1. Y4LuSc7Ni7Pt (R-3m, #166): ML-r2SCAN meta-GGA interband ε_2 at 3 eV 12.1
2. BaCu2Zn2 (I4/mmm, #139): ML-r2SCAN meta-GGA interband ε_2 at 3 eV 6.97